Values estimated by a neural network for materials that may not exist (not calculations):

Within an ML model of a dielectric-dependent hybrid with spin–orbit coupling, BiGaO3/KTa0.25Nb0.75O3, coherently strained to (001)-oriented LaScO3 (remark: this method failed a lab check) is found to have a conduction band offset of KTa0.25Nb0.75O3 with respect to BiGaO3 of -0.60 eV.